These calculated values have been blurred a little, so none is exact.

This section concerns Sn-doped a-Hf<sub>0.50</sub>Si<sub>0.50</sub>/Si contact sample 3 (dopant on Si site 1, layer 2, coordination: 1 Hf + 4 Si), whose segregation energy relative to the bulk in approximate r²SCAN (VASP, relaxed, spin orbit: False) is about 0.0 eV.
The approximate DFT-r2SCAN functional places the complex binding energy (La<sub>Zr</sub><sup>0</sup> + P<sub>Si</sub><sup>+</sup> -> (La<sub>Zr</sub>-P<sub>Si</sub>)<sup>+</sup>, isolated defects minus complex) for La on Zr's site next to P on Si's site in ZrSiO4 (I41/amd) at about 0.1 eV.
The table lists the approximate DFT-r2SCAN lowest calculated energy vs. the NN pair (charge +2, separation 4.06 Å) for F on O's site next to F on O's site in ZrSiO4 (I41/amd) as 0.35 eV.
Note on Hf<sub>i</sub> diffusion in wurtzite GaN (doubly positive) (remark: In r2SCAN a form with the displaced host atom further from the guest, or the host further rearranged, lies up to 0.1 eV below the lowest compact form): barrier to migration along the (0 0 1) plane with approximate DFT-r2SCAN is 1.59 eV.
